Surrogate-model predictions

[ML-predicted HSE06] CaF2 in Fm-3m, nearest-neighbor pair of an extra, interstitial carbon atom and niobium substituting for calcium (remark: shallow levels aren't counted): ε(+3/+2) above the valence band maximum = 3.56 eV
[ML-estimated HSE06] hexagonal GaN, 1NN complex of an extra K atom between lattice sites with I at a site normally held by N: complex binding energy, I_N(0) + K_i(+1) → I_N–K_i(+1) = 0.15 eV
[ML-HSE06] rhombohedral LaAlO3, O on La's site next to Se on O's site: Fermi-level-dependent binding energy at the conduction band's bottom = 1.49 eV
[estimated HSE06] bulk 2H-WS2, Cd on the W sublattice adjacent to one F atom in an interstitial position (remark: shallow levels aren't counted): (0/-1) level measured from the valence band maximum = 0.08 eV
[surrogate HSE06] monoclinic ZrO2, nearest-neighbour configuration of Ta on the Zr sublattice and substitutional S on the O site: energy released by the reaction S_O(0) + Ta_Zr(0) → S_O–Ta_Zr(0) = 0.28 eV
[ML-predicted HSE06] hexagonal BN, Li on B's site next to N on B's site (remark: shallow levels aren't counted): E(+1/0) − E_VBM = 1.07 eV
[surrogate HSE06] corundum (Al2O3), complex of Zn on the Al sublattice and the O interstitial at nearest-neighbour separation (remark: shallow levels aren't counted): transition level above valence band (0/-1) = 1.93 eV
[ML-estimated HSE06] monoclinic HfO2, N on O's site next to Te on O's site: binding energy (positive if they attract) (Fermi level at mid-gap) = 0.28 eV
[ML-estimated HSE06] rutile SnO2, rhenium on the tin site next to a Si_Sn substitution: pair binding energy for a Fermi level at the conduction band's bottom = 0.25 eV
[ML-HSE06] β-Ga2O3, Mg substituting for Ga next to Sc at a Ga site (remark: shallow levels aren't counted): 0/-1 charge-state transition energy above the VBM = 0.81 eV
[estimated HSE06] α-quartz SiO2, nearest-neighbour configuration of interstitial F and an extra Cu atom between lattice sites (remark: shallow levels aren't counted): thermodynamic charge transition level (+1/0) from the valence band = 2.53 eV
[ML-HSE06] A-La2O3, Ga on the O sublattice with the Be-on-La substitution as its nearest neighbour: fixed-charge binding energy for Be_La(0) + Ga_O(+5) → Be_La–Ga_O(+5) = 2.27 eV
[ML-estimated HSE06] wurtzite BeO, nearest-neighbor pair of strontium at a beryllium site and boron replacing a beryllium atom (remark: shallow levels aren't counted): -3/-4 charge-state transition energy above the VBM = 8.96 eV
[ML-HSE06] bulk 2H-MoS2, Cu at a Mo site paired with Sr substituting for Mo (remark: shallow levels aren't counted): ε(0/-1) above the valence band maximum = 0.23 eV
[ML-estimated HSE06] zinc-blende AlAs, Fe_Al-Mn_i complex: binding energy (positive if they attract) (Fe_Al(0) + Mn_i(+2) → Fe_Al–Mn_i(+2)) = 0.52 eV
[ML-estimated HSE06] bixbyite In2O3, complex of Mn replacing an In atom and a S_O substitution: pair binding energy for a Fermi level at the host's own trapped hole's level = -1.49 eV
[ML-estimated HSE06] 4H-SiC, complex of Sn occupying one C site and Se substituting for Si at nearest-neighbour separation: neutral binding energy = 0.79 eV
[ML-predicted HSE06] hafnon, HfSiO4, Mg_Si-V_Hf complex (remark: shallow levels aren't counted): transition level above valence band (0/-2) = 1.96 eV
[ML-HSE06] orthorhombic Si2N2O, complex of an extra, interstitial Be atom and a N_i interstitial: binding energy associated with Be_i(+2) + N_i(0) → Be_i–N_i(+2) = 0.85 eV
[surrogate HSE06] MgO in Fm-3m, single Sc atom replacing Mg adjacent to C on the Mg sublattice: fixed-charge binding energy for C_Mg(+2) + Sc_Mg(+1) → C_Mg–Sc_Mg(+3) = -0.17 eV
[ML-HSE06] rutile TiO2 in P42/mnm, Mg_Ti substitution paired with a Ni atom at an interstitial site (remark: shallow levels aren't counted): energy of the 0/-1 transition below the conduction band bottom = 1.51 eV
[ML-predicted r2SCAN] InP in F-43m, -2 state of O_int, zinc-blende: activation energy for migration = 1.79 eV
[surrogate DFT-HSE06] bixbyite yttrium oxide, interstitial vanadium diffusion, net charge 0: migration barrier = 1.66 eV
[estimated HSE06] HfZrO4 in Pc, Al_Zr-Sr_Hf complex, an ordered alloy: stabilization energy of the pair in Al_Zr(-1) + Sr_Hf(-2) → Al_Zr–Sr_Hf(-3) = 0.04 eV